Approximate values from a learned model.

We ran ML-DFT (r2SCAN) on the Ag(O) alloy at 600 K and found that its free energy of segregation to grain boundaries is -0.4 eV. We ran ML-DFT (r2SCAN) on the Ru(Ba) alloy at 500 K and found that its free energy of segregation to grain boundaries is -1.9 eV. We ran ML-DFT (r2SCAN) on the Ag(I) alloy at 600 K and found that its free energy of segregation to grain boundaries is -0.6 eV. We ran ML-DFT (r2SCAN) on the Cu(Rh) alloy at 900 K and found that its free energy of segregation to grain boundaries is -0.1 eV. We ran ML-DFT (r2SCAN) on the Ag(Zn) alloy at 600 K and found that its free energy of segregation to grain boundaries is -0.1 eV. We ran ML-DFT (r2SCAN) on the Mo(B) alloy at 650 K and found that its free energy of segregation to grain boundaries is -2.9 eV. When Cr in W at 600 K is calculated with ML-DFT (r2SCAN), the free energy of segregation to grain boundaries is -0.6 eV. When Ba in Al at 400 K is calculated with ML-DFT (r2SCAN), the free energy of segregation to grain boundaries is -2.3 eV.